Surrogate-model predictions for real and hypothetical materials (not simulated directly).

ML-r2SCAN+U run on CuBe3CoO5 (R3m, no. 160) finished: relative change in magnetic moment per unit volumetric strain, (dM/M)/(dV/V) = 0.26
ML-r2SCAN run on V6Mg5Si (Immm, no. 71) finished: relative change in magnetic moment per unit volumetric strain, (dM/M)/(dV/V) = 1.66
ML-r2SCAN run on Ni3Ru2 (P4/mbm, no. 127) finished: relative change in magnetic moment per unit volumetric strain, (dM/M)/(dV/V) = 4.52
ML-r2SCAN run on Ti2CoZn (P4/mmm, no. 123) finished: relative change in magnetic moment per unit volumetric strain, (dM/M)/(dV/V) = 1.29
ML-r2SCAN run on Cr2NiRh5 (I4/mmm, no. 139) finished: relative change in magnetic moment per unit volumetric strain, (dM/M)/(dV/V) = 1.78
ML-r2SCAN run on KMnInS3 (Cmcm, no. 63) finished: relative change in magnetic moment per unit volumetric strain, (dM/M)/(dV/V) = 0.12
ML-r2SCAN run on Ni2Pt6Ga (C2/m, no. 12) finished: relative change in magnetic moment per unit volumetric strain, (dM/M)/(dV/V) = 1.05
ML-r2SCAN run on Nb40AlCo7Mo32 (P-4m2, no. 115) finished: relative change in magnetic moment per unit volumetric strain, (dM/M)/(dV/V) = 2.90
ML-r2SCAN+rVV10 run on CaSrNi3 (P3m1) finished: relative change in magnetic moment per unit volumetric strain, (dM/M)/(dV/V) = 0.84
ML-r2SCAN run on TiZn4Co6Ni3 (Pbcn, no. 60) finished: relative change in magnetic moment per unit volumetric strain, (dM/M)/(dV/V) = 1.15
ML-r2SCAN+U run on Lu3Ti2Mn7BiO21 (Cm) finished: relative change in magnetic moment per unit volumetric strain, (dM/M)/(dV/V) = 0.28
ML-r2SCAN+U run on Ba3Tl2CrO9 (P-3m1, no. 164) finished: relative change in magnetic moment per unit volumetric strain, (dM/M)/(dV/V) = 0.65
ML-r2SCAN+U run on Fe2CoB2O6 (P2_1/c, no. 14) finished: relative change in magnetic moment per unit volumetric strain, (dM/M)/(dV/V) = 0.05
ML-r2SCAN+rVV10 run on NbCuTe3 (C2/m, no. 12) finished: relative change in magnetic moment per unit volumetric strain, (dM/M)/(dV/V) = 2.41
ML-r2SCAN run on Na32SrEu7Sb16 (Cmcm, no. 63) finished: relative change in magnetic moment per unit volumetric strain, (dM/M)/(dV/V) = -0.05
ML-r2SCAN run on Nb2CoP (P2_1/m, no. 11) finished: relative change in magnetic moment per unit volumetric strain, (dM/M)/(dV/V) = 5.58
ML-r2SCAN+rVV10 run on MnScInTe3 (Cmcm, no. 63) finished: relative change in magnetic moment per unit volumetric strain, (dM/M)/(dV/V) = 0.12
ML-r2SCAN run on MgCoPdPt (P-1) finished: relative change in magnetic moment per unit volumetric strain, (dM/M)/(dV/V) = 0.34
ML-r2SCAN run on Zr21VZnIr6Pt6 (Imma) finished: relative change in magnetic moment per unit volumetric strain, (dM/M)/(dV/V) = 3.08
ML-r2SCAN run on ErCoC (P4_2/mmc, no. 131) (remark: 4f moments left out) finished: relative change in magnetic moment per unit volumetric strain, (dM/M)/(dV/V) = 1.38
ML-r2SCAN+U run on Ba3Fe2IrO9 (P-3m1) finished: relative change in magnetic moment per unit volumetric strain, (dM/M)/(dV/V) = 0.12
ML-r2SCAN run on CrMnZr6 (P4/mmm, no. 123) finished: relative change in magnetic moment per unit volumetric strain, (dM/M)/(dV/V) = 1.08
ML-r2SCAN+U+rVV10 run on Cs2NaMoBr6 (Cm, no. 8) finished: relative change in magnetic moment per unit volumetric strain, (dM/M)/(dV/V) = 0.05